Surrogate-model predictions

estimated r2SCAN+rVV10 predicts that a film of P-4m2 HgCdTe2(100) [zincblende (110)] on R-3m CuRhO2(10-14) has a work of separation of 1.03 J/m².
estimated r2SCAN+rVV10 predicts that a film of P4_2/mnm ruthenium dioxide (101) on P6_3/mmc Mo2GaC(0001) has a work of separation of 4.48 J/m².
estimated r2SCAN+rVV10 gives a film of I-42d silver aluminum telluride (103) on R-3m RbLaO2(0001) a work of separation of 0.36 J/m².
estimated r2SCAN+rVV10 gives a film of Fm-3m rhodium(111) on Pc Ag2ZnSiO4(010) (remark: this method failed a lab check: work of separation) a work of separation of 1.89 J/m².
estimated r2SCAN+rVV10 gives a film of Fm-3m yttrium antimonide (100) on P4/mmm SrNb4O6(001) a work of separation of 1.54 J/m².
estimated r2SCAN+rVV10 gives P63/mmc Hf(0001) on R3m InSe(0001) (remark: this method failed a lab check: work of separation) a work of separation of 1.79 J/m².
estimated r2SCAN+rVV10 predicts that a film of P4_12_12 Ti5Si4(101) on P6_3/mmc vanadium phosphide (10-10) has a work of separation of 3.12 J/m².
estimated r2SCAN+rVV10 predicts that a film of Fm-3m lead sulfide (100) on Cmcm calcium sulfate (010) has a work of separation of 0.25 J/m².
estimated r2SCAN+rVV10 gives Pm-3m FeNi3(111) on P41212 SiO2(101) (remark: this method failed a lab check: work of separation) a work of separation of 2.01 J/m².
estimated r2SCAN+rVV10 predicts that a film of Pnma dicobalt silicide (101) on P-3m1 tantalum hemicarbide (01-11) has a work of separation of 4.78 J/m².
estimated r2SCAN+rVV10 predicts that a film of P6_3/mmc zirconium(0001) on P-3m1 lanthanum oxide (0001) (remark: this method failed a lab check: work of separation) has a work of separation of 1.75 J/m².
estimated r2SCAN+rVV10 gives a film of Fm-3m aluminum(100) on R-3m RbLuO2(0001) (remark: this method failed a lab check: work of separation) a work of separation of 0.41 J/m².
estimated r2SCAN+rVV10 gives a film of R-3m bismuth telluride (0001) on Fm-3m sodium fluoride (100) a work of separation of 0.22 J/m².
estimated r2SCAN+rVV10 gives a film of P6_3/mmc rhodium monotelluride (10-10) on P2_1/c lanthanum tantalate (100) (remark: this method failed a lab check: work of separation) a work of separation of 0.45 J/m².
estimated r2SCAN+rVV10 gives a film of Fm-3m copper(100) on I-42d CuPN2(110) (remark: this method failed a lab check: work of separation) a work of separation of 2.09 J/m².
estimated r2SCAN+rVV10 gives a film of P6_3/mmc scandium oxysulfide (0001) on F-43m gallium antimonide (110) a work of separation of 0.24 J/m².
estimated r2SCAN+rVV10 gives a film of Fddd silver selenate (011) on F-43m beryllium sulfide (110) a work of separation of 1.1 J/m².
estimated r2SCAN+rVV10 gives a film of Cmcm hafnium digermanide (001) on Cmc2_1 tungsten diphosphide (021) a work of separation of 1.71 J/m².
estimated r2SCAN+rVV10 predicts that a film of Pnnm nickel diantimonide (101) on I4_1/amd terbium phosphate (110) (remark: this method failed a lab check: work of separation) has a work of separation of 0.36 J/m².
estimated r2SCAN+rVV10 predicts that R-3m Pt3Te4(0001) on R-3m TlBiS2(0001) (remark: this method failed a lab check: work of separation) has a work of separation of 0.34 J/m².
estimated r2SCAN+rVV10 predicts that a film of C2/m Nb6C5(11-1) on R-3m diyttrium carbide (0001) has a work of separation of 2.88 J/m².
estimated r2SCAN+rVV10 predicts that R-3m CuRhO2(01-12) on Pm-3m Mg3NF3(100) has a work of separation of 1.78 J/m².
estimated r2SCAN+rVV10 gives a film of R-3c neodymium aluminate (0001) on C2/c calcium dialuminate (100) a work of separation of 2.09 J/m².
estimated r2SCAN+rVV10 predicts that P3121 BiPO4(0001) on P63/mmc CaIn2P2(0001) has a work of separation of 1.36 J/m².